Surrogate-model predictions (not first-principles results):

crystal, symmetry, system, functional, remark, result
BaGd2SnO5, "P4/mbm, no. 127", -, ML-r²SCAN, -, electron effective mass 0.76 electron masses
Co3SnSi, "P-6m2, no. 187", (0001) surface, ML-RPBE, -, adsorption energy of H by RPBE -0.66 eV
NiGe3Te9Se, "I4mm, no. 107", -, ML-r2SCAN+rVV10, -, plasma frequency 3.05 eV
β-In0.5Ga1.5O3/β-Al0.5In0.25Ga1.25O3 on β-AlGaO3(−201), -, -, an ML model of a dielectric-dependent hybrid + SOC, this method failed a lab check, electron barrier from the first layer into the second 0.49 eV